Estimates for ideal, clean interfaces

- B-terminated MoB₂(0001)/Ba(110) interface: surrogate r²SCAN+rVV10 (remark: this method has passed no lab check, and failed one on pairs that react) work of separation 2.9 J/m²
- P63/mmc Tm(10-10) on Pnma SrZnO2(001): surrogate r²SCAN+rVV10 (remark: this method failed a lab check: work of separation) work of separation 3.3 J/m²